Au(100)/ML Bi2Te3 junction by ML-r2SCAN+rVV10 with HSE06 band edges (remark: this method failed a lab check) → n-type SBH -0.6 eV
RuTi3C2As2 (P3m1) by ML-DFT (r2SCAN) → plasma energy 3.8 eV
Na2BiScSe4 (P21/m), (121)-oriented surface by ML-DFT (r2SCAN) → E_vac − E_VBM 5.1 eV
TlSr2RuO6 (C2/m) by ML-r2SCANh → predicted energy band gap 1.6 eV